Mg2Zn3SeS4 (I-4m2), B on S's site | ML-DD-RSH-CAM (remark: further charges may be stable) | acceptor ionization energy (0/-1): 2.3 eV
Ra5Pt2O9 (P321), C_O defect | ML-DD-RSH-CAM (remark: further charges may be stable) | acceptor ionization energy (0/-1): 2.5 eV